Estimates for ideal, clean interfaces

We ran surrogate r2SCAN+rVV10 on P-4m2 Si3Ge(110) [diamond structure (100)] on F-43m ZnS(110) and found that its ideal work of separation is 1.23 J/m².

When monoclinic Ag2SiS3(10-1) with a rhombohedral Bi3Se4(0001) overlayer is calculated with surrogate r2SCAN+rVV10 (remark: this method failed a lab check: work of separation), the ideal work of separation is 0.24 J/m².

When cubic GaP(100) with an orthorhombic CuSe2(101) overlayer is calculated with surrogate r2SCAN+rVV10 (remark: this method failed a lab check: work of separation), the ideal work of separation is 0.78 J/m².

When hexagonal PtSb(10-10) with a tetragonal Pt2Si(100) overlayer is calculated with surrogate r2SCAN+rVV10, the ideal work of separation is 1.54 J/m².